crystal, functional, remark, shift in threshold voltage [V]
"SiO2/HfO2 (amorphous, oxide dipole layer with Sc/Tm = 50/50, Sc + Tm dose: 3.6×10¹⁴ atoms/cm²)", ML-r2SCAN meta-GGA, a learned potential made the glass; this method failed a lab check; the HfO2 is largely crystalline, -0.184
a-SiO2/a-HfO2 (oxide layer: 50% Ag + 50% Mo), ML-r2SCAN meta-GGA, a learned potential made the glass; this method failed a lab check; the HfO2 is largely crystalline, -0.678
a-SiO2/a-HfO2 (oxide layer: 75% Li + 25% Nb), ML-r2SCAN meta-GGA, a learned potential made the glass; this method failed a lab check; the HfO2 is largely crystalline, -0.805
a-SiO2/a-HfO2 (oxide layer: 50% La + 50% Th), ML-r2SCAN meta-GGA, a learned potential made the glass; this method failed a lab check; the HfO2 is largely crystalline, -0.515
"SiO2/HfO2 (amorphous, oxide dipole layer with Be/Ho = 50/50, Be + Ho dose: 10.9×10¹⁴ atoms/cm²)", ML-r2SCAN meta-GGA, a learned potential made the glass; this method failed a lab check; the HfO2 is largely crystalline, -0.183
a-SiO2/a-HfO2 (oxide layer: 75% Mo + 25% Li), ML-r2SCAN meta-GGA, a learned potential made the glass; this method failed a lab check; the HfO2 is largely crystalline, -0.570
a-SiO2/a-HfO2 (oxide layer: 75% Yb + 25% Ce), ML-r2SCAN meta-GGA, a learned potential made the glass; this method failed a lab check; the HfO2 is largely crystalline, -0.298
amorphous SiO2/HfO2 with an oxide layer of 75% Gd and 25% Pa, ML-r2SCAN meta-GGA, a learned potential made the glass; this method failed a lab check; the HfO2 is largely crystalline, -0.304
amorphous SiO2/HfO2 with an oxide layer of 75% Al and 25% Pr, ML-r2SCAN meta-GGA, a learned potential made the glass; this method failed a lab check; the HfO2 is largely crystalline, -0.139
a-SiO2/a-HfO2 (oxide layer: 75% Pb + 25% B), ML-r2SCAN meta-GGA, a learned potential made the glass; this method failed a lab check; the HfO2 is largely crystalline, -0.856
amorphous SiO2–HfO2 dielectric stack whose titanium oxide interlayer contains 10.9×10¹⁴ cations per square centimetre, ML-r2SCAN meta-GGA, a learned potential made the glass; this method failed a lab check; the HfO2 is largely crystalline, -0.090
amorphous SiO2/HfO2 with an oxide layer of 50% Sr and 50% Ba, ML-r2SCAN meta-GGA, a learned potential made the glass; this method failed a lab check; the HfO2 is largely crystalline, -1.280